(NO2)8Au(AsH6)7H6 (space group #65); ML-HSE06+D3; magnetic moment per atom: 0.000 Bohr magnetons per atom
Fm-3m Pd(100) on Pm-3m TmIn3(100); ML-r2SCAN+rVV10; work function of Pd minus that of TmIn3: 1.35 eV
PaMgRuO6 (space group #163); ML-r²SCAN; theoretical density: 6.91 g/cc
Ca8HfTi7Co7Pd (space group #156); ML-r²SCAN; largest site-resolved magnetic moment: 1.02 μ_B
film of CuAu(101) on MoB(112); ML-r2SCAN+rVV10 (remark: this method failed a lab check); contact angle (CA): 0 degrees
Mg12AlZn3Ag6 (space group #162); ML-r²SCAN; absorption cross section per unit volume of a small sphere in water from 700 to 1350 nm: 2.16 μm²/μm³
Mn3CuAg7F18 (space group #15); ML-r2SCAN+U; mean vibrational frequency: 219 1/cm
Tb3NiAl2 (space group Pnma); ML-r²SCAN; B/G ratio: 2.07